A fitted model's guesses for materials that may not exist:

ML-r²SCAN predicts that monoclinic Ti2TaScC4 (space group P2/m) has a mean sound velocity vm of 5.76 km s⁻¹.
ML-r²SCAN gives Cs2CdFe(CO)6 (space group Fm-3m) a mean sound velocity vm of 2.17 km s⁻¹.